Within ML-DFT-r2SCAN, ScAl2Si [P4/mmm] is found to have a volume per atom of 16.5 Å^3/atom.

MgPd3Sc4 [P4/mmm] was studied in ML-DFT-r2SCAN, where its volume per atom equals 18.9 Å^3/atom.

CeCs2Cl8 [C2/m] was studied in ML-r²SCAN+rVV10, where its volume per atom equals 35.1 Å^3/atom.

PaScTl2Te4 [P2/m] was studied in ML-r²SCAN+rVV10, where its volume per atom equals 33.1 Å^3/atom.